Estimated by a model fitted to DFT

Crystal	Functional	Remark	Work of separation per unit area [J/m^2]
I41/amd LuPO4(110) on I41/amd ZrSiO4(110)	ML-predicted r2SCAN+rVV10	-	1.36
perovskite YCrO3(001)/orthorhombic PtO2(100) interface	ML-predicted r2SCAN+rVV10	-	3.36
cubic YZn(100)/tetragonal W5Si3(100) interface	ML-predicted r2SCAN+rVV10	-	3.11
hexagonal Ru(10-10)/tetragonal CuGaSe2(101) interface	ML-predicted r2SCAN+rVV10	this method failed a lab check: work of separation	2.52